Machine-learning estimates, not calculations

We ran estimated r²SCAN+rVV10 on K(110) [Im-3m]/Y$_{2}$C(0001) [R-3m] and found that its work of separation (WoS) is 0.66 J m-2.